formula  space group  method  orientation-averaged linear expansion coefficient α(300 K) [10⁻⁶/K]
MgB4ON4  P3m1  ML-DFT (r2SCAN)  3.3